At the ML-DFT-r2SCAN level, LaTi4Zn5 (P4/mmm, #123) shows a largest principal plasma frequency of 2.78 eV.
According to ML-DFT-r2SCAN, KBaZn11Co12 (Cmmm, #65) has a largest principal plasma frequency of 3.88 eV.
At the ML-DFT-r2SCAN level, FeNi2Ga4 (R-3m) shows a largest principal plasma frequency of 4.09 eV.
According to ML-DFT-r2SCAN, Mg6Pd2Pt (Immm, #71) has a largest principal plasma frequency of 5.28 eV.
According to ML-DFT-r2SCAN, Y8Si3SeS4 (R-3m, #166) has a largest principal plasma frequency of 3.65 eV.
At the ML-DFT-r2SCAN level, Sr3PtGa3 (C2/m, #12) shows a largest principal plasma frequency of 4.11 eV.
According to ML-DFT-r2SCAN, Ti2WB5 (R-3, #148) has a largest principal plasma frequency of 4.83 eV.
According to ML-DFT-r2SCAN, TiTaZrAu (P4mm) has a largest principal plasma frequency of 5.15 eV.